Surrogate-model predictions

ordered ferroelectric HfZrO₄ (Pc), gallium interstitial migration, charge state -1; surrogate r²SCAN; migration barrier 1.09 eV
polar orthorhombic HfO₂ (Pca2₁), gold interstitial migration, charge state +2; ML-HSE; migration barrier 1.85 eV
tetragonal ZrO₂ (P4₂/nmc), calcium interstitial migration, charge state +2; ML-r²SCAN; migration barrier 1.98 eV
4H-SiC (P6₃mc), cobalt interstitial migration, charge state +2; ML-estimated r²SCAN; migration barrier 2.25 eV
bixbyite Y₂O₃ (Ia-3), boron interstitial migration, charge state +1; ML-estimated HSE; migration barrier 1.88 eV
GeO2 (P42/mnm), Se migration by the interstitial mechanism, rutile, charge +4; ML-r²SCAN; migration barrier 2.16 eV
zinc-blende InP (F-43m), scandium interstitial migration, charge state +3; ML-estimated r²SCAN; migration barrier 1.61 eV
WSe2 (P63/mmc), Ga migration by the interstitial mechanism, bulk 2H, charge +1; surrogate r²SCAN; migration barrier 1.41 eV